Surrogate-model predictions

Formula  Method  Remark  Result
CuMnAs(100)/CuGaS2(101) interface  surrogate r2SCAN+rVV10  this method failed a lab check: work of separation  ideal work of separation (W_sep) 1.13 J m⁻²
Hf5Si3(10-10)/BiInO3(110) interface  surrogate r2SCAN+rVV10  this method failed a lab check: work of separation  ideal work of separation (W_sep) 3.05 J m⁻²
α-W(110)/SrZnF4(112) interface  surrogate r2SCAN+rVV10  this method failed a lab check: work of separation  ideal work of separation (W_sep) 1.14 J m⁻²
La(111) on TiB(101)  surrogate r2SCAN+rVV10  this method has passed no lab check, and failed one on pairs that react  separation work 2.94 J m⁻²
Li(110) on PtSi(111)  surrogate r2SCAN+rVV10  this method has passed no lab check, and failed one on pairs that react  separation work 2.48 J m⁻²
Os(0001)/SrGa4O7(100) interface  surrogate r2SCAN+rVV10  this method failed a lab check: work of separation  ideal work of separation (W_sep) 2.76 J m⁻²
P6/mmm FeSn(0001) on P63/mmc Os(10-10)  surrogate r2SCAN+rVV10  -  ideal work of separation (W_sep) 5.04 J m⁻²
Pnma Ir2Si(001) on Fm-3m Al(100)  surrogate r2SCAN+rVV10  -  ideal work of separation (W_sep) 3.95 J m⁻²
Pt3Si(11-1)/NdBO3(011) interface  surrogate r2SCAN+rVV10  this method failed a lab check: work of separation  ideal work of separation (W_sep) 1.22 J m⁻²
TmTl(100)/ZnAl2Se4(100) interface  surrogate r2SCAN+rVV10  this method failed a lab check: work of separation  ideal work of separation (W_sep) 2.02 J m⁻²
LuMg(110)/Ta(110) interface  surrogate r2SCAN+rVV10  -  ideal work of separation (W_sep) 3.15 J m⁻²
I4/mmm TiAl3(112) on Pm-3n Nb3Au(110)  surrogate r2SCAN+rVV10  -  ideal work of separation (W_sep) 3.65 J m⁻²
hexagonal NbN(10-10)/ZrTe(10-10) interface  surrogate r2SCAN+rVV10  -  ideal work of separation (W_sep) 0.4 J m⁻²
Pm-3m YZn(110) on Pnma SrZrO3(001)  surrogate r2SCAN+rVV10  this method failed a lab check: work of separation  ideal work of separation (W_sep) 1.53 J m⁻²
RuAl(100)/LaN(100) interface  surrogate r2SCAN+rVV10  this method failed a lab check: work of separation  ideal work of separation (W_sep) 2.73 J m⁻²
Ru(10-10)/LiRhO2(10-14) interface  surrogate r2SCAN+rVV10  this method failed a lab check: work of separation  ideal work of separation (W_sep) 2.8 J m⁻²
Ti2GaC(0001)/Tm(10-10) interface  surrogate r2SCAN+rVV10  -  ideal work of separation (W_sep) 3.21 J m⁻²
Zr3AlN(001)/V2GaC(0001) interface  surrogate r2SCAN+rVV10  -  ideal work of separation (W_sep) 3.79 J m⁻²
Fm-3m Ni(111) on F-43m NdPdBi(110)  surrogate r2SCAN+rVV10  this method failed a lab check: work of separation  ideal work of separation (W_sep) 2.51 J m⁻²
SrMg2N2(0001)/BP(111)B interface  surrogate r2SCAN+rVV10  -  ideal work of separation (W_sep) 2.93 J m⁻²
Bi3Se4(0001)/NiSi(111) interface  surrogate r2SCAN+rVV10  -  ideal work of separation (W_sep) 1.45 J m⁻²
Li(100)/YTaO4(010) interface  surrogate r2SCAN+rVV10  this method failed a lab check: work of separation  ideal work of separation (W_sep) 0.94 J m⁻²
Na2Se(110)/Tl2PtCl6(110) interface  surrogate r2SCAN+rVV10  -  ideal work of separation (W_sep) 0.41 J m⁻²
C2/m CoGe(001) on Fm-3m Ca(111)  surrogate r2SCAN+rVV10  -  ideal work of separation (W_sep) 2.68 J m⁻²
VNi3(112)/Sn(100) interface  surrogate r2SCAN+rVV10  -  ideal work of separation (W_sep) 2.95 J m⁻²
P63/mmc Dy(10-10) on R-3m RbLaO2(10-14)  surrogate r2SCAN+rVV10  this method failed a lab check: work of separation  ideal work of separation (W_sep) 0.96 J m⁻²
MgPd(111)/NbP(101) interface  surrogate r2SCAN+rVV10  -  ideal work of separation (W_sep) 2.71 J m⁻²
MnPd(110)/Mg3BN3(10-10) interface  surrogate r2SCAN+rVV10  this method failed a lab check: work of separation  ideal work of separation (W_sep) 1.74 J m⁻²
NiSb(10-10)/TaNi2(001) interface  surrogate r2SCAN+rVV10  -  ideal work of separation (W_sep) 2.81 J m⁻²
Fd-3m Gd2Ti2O7(110) on Fm-3m Rb2PbCl6(110)  surrogate r2SCAN+rVV10  -  ideal work of separation (W_sep) 0.87 J m⁻²
K(110)/Ti2O(01-11) interface  surrogate r2SCAN+rVV10  -  ideal work of separation (W_sep) 0.62 J m⁻²
TiW(111) [bcc (111)]/FePt(001) interface  surrogate r2SCAN+rVV10  -  ideal work of separation (W_sep) 5.26 J m⁻²